Approximate values from a learned model for known or invented materials.

CuNiCo4S8 (F-43m), (100) surface by an ML model of the study of adsorption in HSE06+D4 (starting from r²SCAN's structures) → adsorption energy of H by HSE06+D4 -0.50 eV
Mg7Nb8InSi2Ir14 (No. 139), (111) surface plane by ML-RPBE → adsorption energy of H by RPBE -0.68 eV